We used a machine-learned model to estimate what the named method would give for every value below; these are not calculations or measurements. Some random noise has been added.

ML-HSE06 | interstitial Au adjacent to a single Si atom replacing S in bulk 2H-WS2 | binding energy (energy released when two neutral defects form a neutral pair) | 1.3 eV
We consider a single Ru interstitial as a nearest neighbour of one Sb atom in place of a host O atom in wurtzite BeO (remark: all defects neutral), for which the ML-HSE06 defect-defect binding energy is 4.3 eV.
The table lists the ML-HSE06 association energy (energy released on pairing, with all species neutral) for interstitial B and a single Mn atom replacing Y in adjacent positions in the bixbyite Y2O3 lattice as 3.6 eV.
Note on BAs (F-43m) with Mn substituting for B sitting right next to one Cu atom in an interstitial position: binding energy (neutral pair relative to its separate neutral parts, positive if bound) with ML-HSE06 is 2.05 eV.
Result for substitutional Zn on the In site as a nearest neighbour of an extra Mn atom between lattice sites in zinc-blende InP, ML-HSE06 level, association energy (energy released on pairing, with all species neutral): 1.53 eV.
When the 1NN complex of one Na atom in place of a host B atom with Hf on the B sublattice in BN (F-43m) is treated with ML-HSE06, the pairing energy (isolated neutral defects minus neutral pair, positive if bound) is 4.02 eV.
The pair stabilization energy (energy saved by combining two neutral defects into a neutral complex) that ML-HSE06 assigns to an extra Ru atom between lattice sites and the Cl_P substitutional defect in adjacent positions in the zinc-blende InP lattice is about 0.6 eV.
